Approximate values from a learned model for known or invented materials (not simulated directly).

compound; space group; system; method; remark; result
cubic Co4Zn8B; Fd-3m; -; ML-r²SCAN; -; mean linear thermal expansion at 300 K 15 ppm/K
tetragonal RhZrSc4; P4/mmm; -; ML-r²SCAN; -; shear modulus 35 GPa
tetragonal Be4SbAsS; I-4m2; -; ML-r²SCAN+rVV10; -; hole mass 0.3 m_e
germanium(110)/rubidium oxide (100) stack; -; -; ML-r²SCAN+rVV10 with HSE06 band edges; -; valence offset (film less substrate) 0.7 eV
V3Al3Bi2; P-1; (001) surface; ML-r²SCAN; -; surface energy 0.2 J/m²
crystalline TaTiC2/a-ZrO2; -; -; ML-r²SCAN; a learned potential made the glass; unrelaxed work of separation 1.8 J/m²
(001) tetragonal Mo2N surface; P42/mnm; -; ML-r²SCAN; -; surface energy 2.3 J/m²
YIr2 on a silicon(100) substrate; -; -; ML-r²SCAN; -; interface energy -0.2 J/m²
cubic ordered Cs0.125K0.875; Fm-3m; -; ML-r²SCAN; -; plasma frequency 3.3 eV
lutetium monosilicide on a zinc oxide (000-1) substrate; -; -; ML-r²SCAN with HSE06 band edges; this method failed a lab check; electron barrier -0.1 eV
cubic Y2CaO4; Fd-3m; platinum dopant on an yttrium site (PtY); ML-r²SCAN with HSE06 band edges; further charges may be stable; transition level above valence band (+1/0) 2.4 eV
strontium bismuth tantalate (100)/zinc pyrovanadate (110) stack, lattice match 2; -; -; ML-r²SCAN+rVV10 with HSE06 band edges; -; valence offset (film less substrate) 0.1 eV